Pt₃Hf deposited on HfSiO₄ by ML-r2SCAN meta-GGA (remark: a learned potential made the glass) → unrelaxed work of separation 1.2 J/m²